Estimated by a model fitted to DFT

Formula	Symmetry	Case	Method	Remark	Result
wurtzite BeO	-	Ti substituting Be and migrating via a Be vacancy [-2]	estimated HSE06	-	diffusion barrier 2.15 eV
rutile (TiO2)	-	gallium replacing a titanium atom paired with zinc on the titanium site	estimated HSE06	-	binding energy of the complex formed via Ga_Ti(+1) + Zn_Ti(0) → Ga_Ti–Zn_Ti(+1) 0.55 eV
4H-SiC	-	Ge-on-Si substitution with the Pd_Si substitutional defect as its nearest neighbour	surrogate HSE06	-	binding energy (positive if they attract) (between neutral defects) -0.02 eV
tetragonal ZrO2	-	Sc(Zr) diffusing via V(Zr) [-5]	surrogate HSE06	-	energy barrier for diffusion (excluding formation) 3.06 eV
Al2O3	C2/m	Re(i) in the +3 charge state, θ-phase	estimated r2SCAN	-	migration barrier 1.53 eV
germanium	-	extra N atom between lattice sites immediately neighbouring Zn occupying one Ge site	surrogate HSE06	-	binding energy (attraction positive) for Zn_Ge(-2) + N_i(+1) → Zn_Ge–N_i(-1) 1.08 eV
zinc-blende SiGe	-	S dopant on a Ge site adjacent to a vanadium dopant on a Ge site, alloy with ordered site occupancy	estimated HSE06	-	binding energy (positive if they attract) (S_Ge(0) + vanadium_Ge(-1) → S_Ge–vanadium_Ge(-1)) 0.42 eV
bixbyite Y2O3	-	F on the O site paired with substitutional Ti on the Y sublattice	ML-predicted HSE06	shallow levels aren't counted	position of the +2/+1 level above the VBM 3.49 eV
wurtzite AlN	-	1NN complex of interstitial Na with substitutional As on the N site	ML-HSE06	shallow levels aren't counted	transition level below conduction band (+1/-1) 0.34 eV
polar orthorhombic HfO2	-	complex of Sr at a site normally held by Hf and an extra Mn atom between lattice sites at nearest-neighbour separation	surrogate HSE06	shallow levels aren't counted	-4/-5 level, VBM-referenced 5.98 eV
garnet Y3Al5O12	-	Mo_i [+2]	surrogate r2SCAN	-	long-range migration barrier 1.2 eV
Cu	Fm-3m	C migration by the vacancy mechanism, fcc, on Cu's site, paired with a vacancy of Cu	ML-predicted r2SCAN	-	hopping barrier for long-range diffusion 0.97 eV
zinc-blende GaP	-	carbon interstitial paired with an O_i interstitial	surrogate HSE06	-	pair binding energy (C_i(-2) + O_i(0) → C_i–O_i(-2)) 0.71 eV
HfZrO4	Pc	Mg_Hf-S_O complex, an ordered alloy	ML-HSE06	-	binding energy (positive if they attract) (Mg_Hf(-2) + S_O(+4) → Mg_Hf–S_O(+2)) 3.09 eV
rhombohedral LaAlO3	-	complex of a boron atom occupying an aluminum site and interstitial carbon	surrogate HSE06	shallow levels aren't counted	(0/-1) level measured from the valence band maximum 4.07 eV
diamond	-	F_i-Mn_i pair	estimated HSE06	shallow levels aren't counted	+1/0 charge-state transition energy above the VBM 2.9 eV
tetragonal GeO2	-	Mg substituting for Ge directly beside one Al atom in place of a host Ge atom	ML-predicted HSE06	shallow levels aren't counted	transition level for -1/-2 relative to the VBM 1.31 eV
MgO	Fm-3m	diffusing Te interstitials with charge -2, rock-salt	ML-estimated r2SCAN	-	hopping barrier for long-range diffusion 1.69 eV
cuprite Cu2O	-	F-on-O substitution and an interstitial C atom on neighbouring sites	ML-estimated HSE06	shallow levels aren't counted	+1/0 level relative to the VBM 1.14 eV
diamond cubic elemental silicon	Fd-3m	manganese substitutional next to a vanadium interstitial defect	ML-HSE06	-	E_b for Mn_Si× + vanadium_i× ⇌ (Mn_Si-vanadium_i)× (energy cost of separating the pair) 1.37 eV
α-quartz SiO2	P3221	substitutional Ca on the Si site with interstitial F as its nearest neighbour	surrogate HSE06	-	binding energy of the neutral pair 1.97 eV
bulk 2H-MoS2	-	Lu on Mo's site next to a vacancy of Mo	ML-estimated HSE06	-	binding energy for all-neutral constituents 1.19 eV
tungstenite (WS2)	P63/mmc	nearest-neighbour configuration of the V_W defect and Na occupying one W site	surrogate HSE06	shallow levels aren't counted	-2/-3 ionization level above the VBM 1.22 eV
InGaZnO4	P2/m	I interstitial carrying total charge +1, ordered crystalline	ML-estimated HSE06	-	long-range migration barrier 0.89 eV